Thanks — so LiCo3Pd3ClO10 has an ML-estimated thermal conductivity of 3.09 W/m·K, right?
Thanks — so Cs$_2$CuH$_4$O$_2$S$_2$ (Cccm) has an ML-estimated band gap of 2.21 eV, right?
Thanks — so O$_7$SiV$_2$ has an ML-estimated band gap of 3.50 eV, right?
Thanks — so CuOs$_2$ has an ML-estimated melting point T_m of 2068 kelvin, right?